# A fitted model's guesses (not simulated directly)

AlSb$_{0.8125}$P$_{0.1875}$/Al$_{0.4375}$Ga$_{0.5625}$As$_{0.0625}$Sb$_{0.9375}$ interface, (001) orientation, at the in-plane lattice constant of AlAs$_{0.0625}$Sb$_{0.9375}$ by ML-HSE06+SOC (remark: this method failed a lab check) -> hole barrier from the first layer into the second -0.29 eV
Al$_{0.75}$Ga$_{0.25}$As$_{0.5625}$Sb$_{0.4375}$/GaSb$_{0.8125}$As$_{0.1875}$ interface, (001) orientation, at the in-plane lattice constant of InP by ML-HSE06+SOC (remark: this method failed a lab check) -> hole barrier from the first layer into the second -0.70 eV
GaSb/In0.625Ga0.375P on InP(001) by ML-HSE06+SOC (remark: this method failed a lab check) -> hole barrier from the first layer into the second 1.12 eV
Al$_{0.25}$Ga$_{0.75}$As$_{0.5625}$P$_{0.1875}$Sb$_{0.25}$/Ge interface, (110) orientation, at the in-plane lattice constant of Ga by ML-HSE06+SOC (remark: this method failed a lab check) -> hole barrier from the first layer into the second -0.45 eV
Zn$_{0.75}$Cd$_{0.25}$S$_{0.8125}$Te$_{0.1875}$/GaP$_{0.5}$As$_{0.5}$ interface, (001) orientation, at the in-plane lattice constant of GaAs by ML-HSE06+SOC (remark: this method failed a lab check) -> hole barrier from the first layer into the second -0.69 eV
Zn0.125Cd0.875Se0.875Te0.125/GaSb on In0.625Ga0.375P(001) by ML-HSE06+SOC (remark: this method failed a lab check) -> hole barrier from the first layer into the second -1.42 eV
AlP0.25Sb0.75/In0.25Al0.5625Ga0.1875As0.4375Sb0.5625 on InP(110) by ML-HSE06+SOC (remark: this method failed a lab check) -> hole barrier from the first layer into the second -0.15 eV
Zn0.0625Cd0.9375Se/In0.125Al0.875P on Zn0.375Cd0.625Se(001) by ML-HSE06+SOC (remark: this method failed a lab check) -> hole barrier from the first layer into the second -0.24 eV
Al$_{0.6875}$Ga$_{0.3125}$As$_{0.875}$P$_{0.125}$/Al$_{0.375}$In$_{0.625}$P interface, (001) orientation, at the in-plane lattice constant of GaAs by ML-HSE06+SOC (remark: this method failed a lab check) -> hole barrier from the first layer into the second 0.21 eV
Cd$_{0.5}$Zn$_{0.5}$S/Al$_{0.25}$Ga$_{0.75}$As$_{0.8125}$P$_{0.1875}$ interface, (001) orientation, at the in-plane lattice constant of GaAs$_{0.875}$Sb$_{0.125}$ by ML-HSE06+SOC (remark: this method failed a lab check) -> hole barrier from the first layer into the second -1.32 eV
Ga$_{0.125}$In$_{0.875}$As/Al$_{0.75}$In$_{0.25}$As interface, (001) orientation, at the in-plane lattice constant of InP by ML-HSE06+SOC (remark: this method failed a lab check) -> hole barrier from the first layer into the second 0.42 eV
Ga$_{0.5}$In$_{0.5}$As/GaAs interface, (001) orientation, at the in-plane lattice constant of In$_{0.125}$Ga$_{0.875}$As by ML-HSE06+SOC (remark: this method failed a lab check) -> hole barrier from the first layer into the second 0.11 eV
AlSb$_{0.4375}$As$_{0.5625}$/Ga$_{0.625}$Al$_{0.375}$As interface, (001) orientation, at the in-plane lattice constant of GaAs$_{0.8125}$Sb$_{0.1875}$ by ML-HSE06+SOC (remark: this method failed a lab check) -> hole barrier from the first layer into the second 0.23 eV
GaSb$_{0.75}$As$_{0.25}$/InAs interface, (001) orientation, at the in-plane lattice constant of In$_{0.5625}$Ga$_{0.4375}$As by ML-HSE06+SOC (remark: this method failed a lab check) -> hole barrier from the first layer into the second 0.47 eV
Ga$_{0.8125}$In$_{0.1875}$As/GaSb$_{0.75}$As$_{0.25}$ interface, (001) orientation, at the in-plane lattice constant of InP by ML-HSE06+SOC (remark: this method failed a lab check) -> hole barrier from the first layer into the second -0.51 eV
Ga$_{0.875}$In$_{0.125}$As/MgS$_{0.5}$Se$_{0.1875}$Te$_{0.3125}$ interface, (001) orientation, at the in-plane lattice constant of GaSb by ML-HSE06+SOC (remark: this method failed a lab check) -> hole barrier from the first layer into the second 1.29 eV
InP$_{0.6875}$As$_{0.3125}$/Ga$_{0.3125}$Al$_{0.6875}$As interface, (001) orientation, at the in-plane lattice constant of GaAs by ML-HSE06+SOC (remark: this method failed a lab check) -> hole barrier from the first layer into the second 0.31 eV
Al$_{0.9375}$In$_{0.0625}$P/Ge$_{0.8125}$Si$_{0.1875}$ interface, (110) orientation, at the in-plane lattice constant of Ge by ML-HSE06+SOC (remark: this method failed a lab check) -> hole barrier from the first layer into the second -1.40 eV
GaP$_{0.125}$As$_{0.875}$/Si interface, (001) orientation, at the in-plane lattice constant of GaAs by ML-HSE06+SOC (remark: this method failed a lab check) -> hole barrier from the first layer into the second 0.06 eV
GaSb/Cd$_{0.75}$Zn$_{0.25}$Se interface, (110) orientation, at the in-plane lattice constant of GaSb by ML-HSE06+SOC (remark: this method failed a lab check) -> hole barrier from the first layer into the second 1.47 eV
ZnTe$_{0.5}$Se$_{0.5}$/GaSb$_{0.9375}$As$_{0.0625}$ interface, (001) orientation, at the in-plane lattice constant of AlSb by ML-HSE06+SOC (remark: this method failed a lab check) -> hole barrier from the first layer into the second -0.88 eV
In$_{0.1875}$Ga$_{0.8125}$As$_{0.125}$Sb$_{0.875}$/Ga$_{0.5625}$In$_{0.4375}$As interface, (110) orientation, at the in-plane lattice constant of Ge by ML-HSE06+SOC (remark: this method failed a lab check) -> hole barrier from the first layer into the second 0.96 eV
Cd$_{0.4375}$Zn$_{0.5625}$S/Al$_{0.8125}$Ga$_{0.1875}$As$_{0.125}$P$_{0.875}$ interface, (001) orientation, at the in-plane lattice constant of GaAs by ML-HSE06+SOC (remark: this method failed a lab check) -> hole barrier from the first layer into the second -0.83 eV
In0.1875Al0.8125As0.3125P0.5Sb0.1875/In0.3125Ga0.6875As0.5Sb0.5 on GaAs(001) by ML-HSE06+SOC (remark: this method failed a lab check) -> hole barrier from the first layer into the second -1.03 eV
Mg$_{0.9375}$Hg$_{0.0625}$S/In$_{0.1875}$Al$_{0.8125}$As$_{0.4375}$P$_{0.5625}$ interface, (110) orientation, at the in-plane lattice constant of Si by ML-HSE06+SOC (remark: this method failed a lab check) -> hole barrier from the first layer into the second -1.79 eV
Al$_{0.875}$Ga$_{0.125}$P$_{0.8125}$Sb$_{0.1875}$/AlSb$_{0.4375}$As$_{0.5625}$ interface, (001) orientation, at the in-plane lattice constant of GaAs by ML-HSE06+SOC (remark: this method failed a lab check) -> hole barrier from the first layer into the second -0.59 eV
Cd$_{0.3125}$Zn$_{0.6875}$S/GaP$_{0.0625}$As$_{0.9375}$ interface, (110) orientation, at the in-plane lattice constant of Ge by ML-HSE06+SOC (remark: this method failed a lab check) -> hole barrier from the first layer into the second -1.48 eV
In$_{0.25}$Al$_{0.1875}$Ga$_{0.5625}$N/Ga$_{0.5}$Al$_{0.5}$N interface, (0001) orientation, at the in-plane lattice constant of Al$_{0.0625}$Ga$_{0.9375}$N by ML-HSE06+SOC (remark: this method failed a lab check) -> hole barrier from the first layer into the second 0.47 eV
GaSb/Mg$_{0.3125}$Cd$_{0.6875}$Te interface, (001) orientation, at the in-plane lattice constant of InAs$_{0.375}$Sb$_{0.625}$ by ML-HSE06+SOC (remark: this method failed a lab check) -> hole barrier from the first layer into the second 1.02 eV
GaAs/In$_{0.125}$Al$_{0.3125}$Ga$_{0.5625}$P interface, (001) orientation, at the in-plane lattice constant of InP by ML-HSE06+SOC (remark: this method failed a lab check) -> hole barrier from the first layer into the second 0.42 eV
GaAs/Si$_{0.0625}$Ge$_{0.90625}$Sn$_{0.03125}$ interface, (001) orientation, at the in-plane lattice constant of GaAs by ML-HSE06+SOC (remark: this method failed a lab check) -> hole barrier from the first layer into the second -0.59 eV
GaP$_{0.125}$As$_{0.875}$/AlP$_{0.4375}$As$_{0.5625}$ interface, (110) orientation, at the in-plane lattice constant of Ge by ML-HSE06+SOC (remark: this method failed a lab check) -> hole barrier from the first layer into the second 0.70 eV